Machine-learning estimates, not calculations

Q: What does ML-estimated r2SCAN+rVV10 give for MgB2(10-10)/Y5Si3(10-10)?
A: The work of separation per unit area is 4.19 J m⁻².

Q: What does ML-estimated r2SCAN+rVV10 give for RhTe(10-10)/Os(0001)?
A: The work of separation per unit area is 2.74 J m⁻².

Q: What does ML-estimated r2SCAN+rVV10 give for Ni(111) on NbB(111) (CrB structure) (remark: this method has passed no lab check, and failed one on pairs that react)?
A: The interface separation energy is 4.63 J m⁻².

Task: estimate the ML-estimated r2SCAN+rVV10 result for Na(110) on C(0001) (graphite structure) (remark: this method failed its lab check).
Answer: interface separation energy 0.42 J m⁻²

Task: estimate the ML-estimated r2SCAN+rVV10 result for CuAu(001)/TiAlN2(110) [rock salt (100)].
Answer: work of separation per unit area 2.61 J m⁻²

Task: estimate the ML-estimated r2SCAN+rVV10 result for Im-3m Mo(111) on R-3m RbYS2(10-14) (remark: this method failed a lab check: work of separation).
Answer: work of separation per unit area 1.39 J m⁻²

Q: What does ML-estimated r2SCAN+rVV10 give for SrPd2(110)/ErMg(100)?
A: The work of separation per unit area is 3.02 J m⁻².

Q: What does ML-estimated r2SCAN+rVV10 give for SrTl(110)/TiAlN2(110) [rock salt (100)]?
A: The work of separation per unit area is 0.85 J m⁻².

Task: estimate the ML-estimated r2SCAN+rVV10 result for GaAs(100)/ZnSnSb2(100).
Answer: work of separation per unit area 1.45 J m⁻²

Q: What does ML-estimated r2SCAN+rVV10 give for P63/mmc CrSb(10-10) on Pmmn Cu3Sn(021)?
A: The work of separation per unit area is 1.78 J m⁻².

Task: estimate the ML-estimated r2SCAN+rVV10 result for Ni3Ge(110)/LaH2(111).
Answer: work of separation per unit area 3.09 J m⁻²

Task: estimate the ML-estimated r2SCAN+rVV10 result for Nb3B4(001)/Ba2ZnAs2(010) (remark: this method failed a lab check: work of separation).
Answer: work of separation per unit area 1.93 J m⁻²

Task: estimate the ML-estimated r2SCAN+rVV10 result for ZnGeO3(0001)/Sr4P2O(101).
Answer: work of separation per unit area 1.99 J m⁻²

Q: What does ML-estimated r2SCAN+rVV10 give for Pm-3m HfRu(110) on Fm-3m SrF2(110) (remark: this method failed a lab check: work of separation)?
A: The work of separation per unit area is 0.87 J m⁻².

Task: estimate the ML-estimated r2SCAN+rVV10 result for PtCoO2(0001)/RbO(011) (remark: this method failed a lab check: work of separation).
Answer: work of separation per unit area 1.44 J m⁻²

Q: What does ML-estimated r2SCAN+rVV10 give for Be(0001) on MoO3(100) (molybdite structure) (remark: this method failed a lab check: a work of adhesion's change between two substrates)?
A: The interface separation energy is 2.58 J m⁻².